Estimated by a model fitted to DFT

cubic CaS(100) on orthorhombic CoAsS(010) by ML-r2SCAN+rVV10 -> work of separation 0.74 J/m²
Ti(0001)/δ-MoN-structured MoN(10−11) interface by ML-r2SCAN+rVV10 (remark: this method has passed no lab check, and failed one on pairs that react) -> work of separation 5.39 J/m²
β-Ta2N(11-2-1) on orthorhombic As2SO6(001) by ML-r2SCAN+rVV10 (remark: this method failed a lab check: work of separation) -> work of separation 1.43 J/m²
tetragonal ZrS(001) on orthorhombic GeSe(001) by ML-r2SCAN+rVV10 (remark: this method failed a lab check: work of separation) -> work of separation 0.46 J/m²
orthorhombic PtO2(010) on monoclinic Cu2GeSe3(010) by ML-r2SCAN+rVV10 -> work of separation 1.33 J/m²
MoSi2-type TaNi2(110) on CsCl-type YbIn(100) by ML-r2SCAN+rVV10 -> work of separation 3.06 J/m²
cubic Na2Se(111) on tetragonal ZnF2(101) by ML-r2SCAN+rVV10 -> work of separation 0.5 J/m²
tetragonal NbPd3(001) on tetragonal TiAlN2(001) [rock salt (100)] by ML-r2SCAN+rVV10 -> work of separation 3.02 J/m²
Fd-3m ScNi2(100) on Pm-3n W(100) by ML-r2SCAN+rVV10 -> work of separation 5.71 J/m²
rhombohedral CdCl2(0001) on layered antiperovskite Na4OI2(001) by ML-r2SCAN+rVV10 -> work of separation 0.17 J/m²
orthorhombic Pd2B(101) on orthorhombic TlI(010) by ML-r2SCAN+rVV10 (remark: this method failed a lab check: work of separation) -> work of separation 0.83 J/m²
rhombohedral Y2C(0001) on half-Heusler YPtSb(110) by ML-r2SCAN+rVV10 (remark: this method failed a lab check: work of separation) -> work of separation 2.28 J/m²